Machine-learned estimates follow: all values approximate what the named method would give, and none is a calculation or measurement. Some random noise has been added.

Q: What is the surrogate HSE attachment energy (one extra neutral interstitial joining a neutral cluster, positive if bound) for a vacancy decorated with one Mg on adjacent substitutional sites in diamond-cubic Ge (Fd-3m) with the iron interstitial attached? A: 2.4 eV.
This section concerns the osmium (0001)/titanium disilicide (010) (C54 structure) interface with 2.5 atoms/nm² of nitrogen (remark: this method has passed no lab check, and failed one on pairs that react), whose work of separation after relaxation in surrogate r2SCAN+rVV10 is about 3.88 J/m2.
[surrogate HSE] The binding energy (positive if they attract) (between neutral defects) for a rhenium–vacancy defect pair (Re_W–V_Se) in 2H-WSe₂ is 0.30 eV.
The surrogate r²SCAN data give the interface segregation energy for interstitial vanadium at the junction of chromium and germanium (100) (remark: an idealized interface) as -4.4 eV.
At the surrogate HSE level, the binding energy (positive if they attract) (between neutral defects) for an Al$_\text{Si}$-Zn$_\text{i}$ pair in silicon (Si) is 1.6 eV.
Method: surrogate HSE; property: E_bind (neutral defects, positive if bound); structure: the Sn-As pair (Sn_{Si}–As_{O}) in alpha-quartz silicon dioxide (No. 154); value: 0.9 eV.
Checked the surrogate HSE binding energy (positive if they attract) (between neutral defects) for a chlorine–hydrogen defect pair (Cl(S)–H(S)) in cubic ZnS and got 2.2 eV.
The binding energy (positive if they attract) (between neutral defects) obtained with surrogate HSE for a H dopant on an O site paired with a C dopant on an O site (HO–CO) in sinoite (Si₂N₂O) is about 0.5 eV.
Note that the surrogate r²SCAN work of separation (relaxed, with the impurity staying on whichever surface gives the lower energy) for the ruthenium aluminide (110)/lanthanum scandate (001) (orthorhombic perovskite structure) interface after the addition of a sheet density of 1.4e15 carbon atoms per cm² (remark: not checked against measurements) is 0.6 J/m2.
The value we adopt for the surrogate HSE E$_b$ (neutral pair from neutral constituents, isolated defects minus complex) of interstitial boron paired with interstitial zinc (B$_{i}$–Zn$_{i}$) in cuprite dicopper oxide is 1.8 eV.
If you need the pairing energy (neutral pair from neutral constituents, energy released on pairing) for a pair made of an aluminum atom occupying a molybdenum lattice site and a hydrogen interstitial in molybdenite (MoS2) (P63/mmc), surrogate HSE gives about 1.4 eV.
For the binding energy of the complex (neutral defects, positive if bound) for a F dopant on a Ge site neighboring a Na dopant on a Ge site in zinc-blende SiGe (F-43m, #216, an ordered alloy), the surrogate HSE value is about 3.0 eV.
Surrogate r²SCAN work of separation (relaxed, with the impurity staying on whichever surface gives the lower energy) for osmium dioxide (110) (rutile structure) coated with iridium (111), with hydrogen at an areal density of 3.3 nm^-2 at the boundary (remark: not checked against measurements): about 1.33 J/m2.
For Si containing ruthenium at an interstitial site attached to the vacancy-centred Bi3V cluster, the incremental binding energy (separate cluster and interstitial minus the combined complex, all neutral) at the surrogate HSE level of theory is about 1.58 eV.
